Machine-learning estimates, not calculations

{"formula": "LaTaO4(100) (P2_1/c)/BeTe(110) (F-43m) junction", "xc": "surrogate r²SCAN+rVV10", "ideal work of separation [J/m²]": 1.06}
{"formula": "Fm-3m ScSb(100) on F-43m YPtSb(100)", "xc": "surrogate r²SCAN+rVV10", "remark": "this method failed a lab check: work of separation", "ideal work of separation [J/m²]": 1.49}
{"formula": "BaMoO3(110) (Pm-3m)/Hf5Ge3(10-10) (P6_3/mcm) junction", "xc": "surrogate r²SCAN+rVV10", "ideal work of separation [J/m²]": 2.9}
{"formula": "Be(0001) (P6_3/mmc)/Pr2O2S(01-11) (P-3m1) junction", "xc": "surrogate r²SCAN+rVV10", "remark": "this method failed a lab check: work of separation", "ideal work of separation [J/m²]": 1.16}
{"formula": "Pm-3m TbMg(100) on I-42d CuAlTe2(110)", "xc": "surrogate r²SCAN+rVV10", "remark": "this method failed a lab check: work of separation", "ideal work of separation [J/m²]": 2.14}
{"formula": "TaGe2(10-10) (P6_222)/ZrRu(110) (Pm-3m) junction", "xc": "surrogate r²SCAN+rVV10", "ideal work of separation [J/m²]": 3.54}
{"formula": "P6/mmm NbB2(0001) on P63/mmc ScTe(10-10)", "xc": "surrogate r²SCAN+rVV10", "ideal work of separation [J/m²]": 1.66}
{"formula": "film of Ca(111) on Na2O(110)", "xc": "surrogate r²SCAN+rVV10", "remark": "this method failed a lab check: a work of adhesion's change between two substrates", "ideal work of separation [J/m²]": 1.05}
{"formula": "P42/mmc PtS(001) on Fm-3m SnTe(100)", "xc": "surrogate r²SCAN+rVV10", "ideal work of separation [J/m²]": 0.39}
{"formula": "HoTl(110) (Pm-3m)/NdHg(110) (Pm-3m) junction", "xc": "surrogate r²SCAN+rVV10", "ideal work of separation [J/m²]": 2.13}
{"formula": "Fm-3m Cu(111) on I41md NbAs(001)", "xc": "surrogate r²SCAN+rVV10", "ideal work of separation [J/m²]": 3.92}
{"formula": "WSi2(110) (I4/mmm)/MgAg(111) (Pm-3m) junction", "xc": "surrogate r²SCAN+rVV10", "ideal work of separation [J/m²]": 2.5}
{"formula": "R3m NiS(11-20) on Pmmn TaNi3(001)", "xc": "surrogate r²SCAN+rVV10", "ideal work of separation [J/m²]": 2.72}
{"formula": "Ti3AlN(110) (Pm-3m)/WB2(0001) (P6_3/mmc) junction", "xc": "surrogate r²SCAN+rVV10", "ideal work of separation [J/m²]": 5.33}
{"formula": "Ag5SbS4(110) (Cmc2_1)/LiCl(100) (Fm-3m) junction", "xc": "surrogate r²SCAN+rVV10", "ideal work of separation [J/m²]": 0.2}
{"formula": "LaPt2(111) (Fd-3m)/Hf2N2S(0001) (P-3m1) junction", "xc": "surrogate r²SCAN+rVV10", "remark": "this method failed a lab check: work of separation", "ideal work of separation [J/m²]": 2.1}
{"formula": "I4/mmm In(101) on P41212 Ti5Si4(001)", "xc": "surrogate r²SCAN+rVV10", "ideal work of separation [J/m²]": 2.13}
{"formula": "Co(111) (Fm-3m)/GaP(110) (F-43m) junction", "xc": "surrogate r²SCAN+rVV10", "remark": "this method failed a lab check: work of separation", "ideal work of separation [J/m²]": 2.51}
{"formula": "Pd2Si(0001) (P-62m)/CoSi(111) (P2_13) junction", "xc": "surrogate r²SCAN+rVV10", "ideal work of separation [J/m²]": 4.36}
{"formula": "Pd3S(111) (Cmcm)/HfS2(0001) (P-3m1) junction", "xc": "surrogate r²SCAN+rVV10", "remark": "this method failed a lab check: work of separation", "ideal work of separation [J/m²]": 1.09}
{"formula": "P63/mmc Ti2GaC(0001) on Fm-3m K2S(111)", "xc": "surrogate r²SCAN+rVV10", "remark": "this method failed a lab check: work of separation", "ideal work of separation [J/m²]": 0.42}
{"formula": "Fd-3m Fe3O4(111) on P63/m Si3N4(10-10)", "xc": "surrogate r²SCAN+rVV10", "remark": "this method failed a lab check: work of separation", "ideal work of separation [J/m²]": 2.92}
{"formula": "KYS2(10-14) (R-3m)/BaF2(110) (Fm-3m) junction", "xc": "surrogate r²SCAN+rVV10", "ideal work of separation [J/m²]": 0.78}
{"formula": "Pnma HfSi(001) on P6/mmm YGa2(11-20)", "xc": "surrogate r²SCAN+rVV10", "ideal work of separation [J/m²]": 2.09}
{"formula": "CaS(100) (Fm-3m)/AgScSe2(10-10) (P-3m1) junction", "xc": "surrogate r²SCAN+rVV10", "ideal work of separation [J/m²]": 0.53}
{"formula": "SrSi6N8(010) (Imm2)/Te2O5(100) (P2_1) junction", "xc": "surrogate r²SCAN+rVV10", "ideal work of separation [J/m²]": 3.92}
{"formula": "SrMg2Bi2(0001) (P-3m1)/InP(111)B (F-43m) junction", "xc": "surrogate r²SCAN+rVV10", "ideal work of separation [J/m²]": 1.24}
{"formula": "TiB2(10-11) (P6/mmm)/CdSe(111)A (F-43m) junction", "xc": "surrogate r²SCAN+rVV10", "remark": "this method failed a lab check: work of separation", "ideal work of separation [J/m²]": 1.17}
{"formula": "Pm-3m TmAu(110) on P63/mmc Mo2GaC(10-12)", "xc": "surrogate r²SCAN+rVV10", "ideal work of separation [J/m²]": 2.85}
{"formula": "film of Ca(111) on Ta-terminated tungsten carbide-structured TaN(10−12)", "xc": "surrogate r²SCAN+rVV10", "remark": "this method has passed no lab check, and failed one on pairs that react", "ideal work of separation [J/m²]": 2.11}
{"formula": "Cmcm VB(010) on R-3c LaCuO3(01-12)", "xc": "surrogate r²SCAN+rVV10", "ideal work of separation [J/m²]": 6.28}
{"formula": "TiB2(10-11) (P6/mmm)/HfTe5(010) (Cmcm) junction", "xc": "surrogate r²SCAN+rVV10", "ideal work of separation [J/m²]": 0.77}